Estimated by a model fitted to DFT

ML-predicted HSE06 gives a substitutional rhenium impurity at the gallium site complexed with a substitutional magnesium impurity at the gallium site (Re(Ga)–Mg(Ga)) in gallium(III) phosphide (GaP) (remark: shallow levels aren't counted) a (1-/0) defect level above the top of the valence band of 1.3 eV.
estimated HSE06 gives nickel at an interstitial site complexed with hydrogen at an interstitial site (Ni(i)–H(i)) in germanium (Ge) (remark: shallow levels aren't counted) a (1-/1+) defect level above the top of the valence band of 0.32 eV.